| Formula | Symmetry | Method | Result |
|---|---|---|---|
| La4Sb3O4 | I4/mmm | ML-r2SCAN+rVV10 | mass density 6.34 g cm⁻³ |
| CuNa3O12Ta4 | Pm, No. 6 | ML-r2SCAN + spin-orbit coupling | VB spin splitting 2.91 meV |